Estimates for ideal, clean interfaces

crystal	method	remark	ideal work of separation [J/m²]
Mg2Ge(110) with a NiSb2(101) overlayer	estimated r²SCAN+rVV10	this method failed a lab check: work of separation	1.21
GaP(100) with a KN3(112) overlayer	estimated r²SCAN+rVV10	-	0.57
I4/mcm Mo5Ge3(100) on Pnna GeAsSe(001)	estimated r²SCAN+rVV10	this method failed a lab check: work of separation	1.26
Mo(110) with an AlTi4N3(0001) overlayer	estimated r²SCAN+rVV10	-	5.7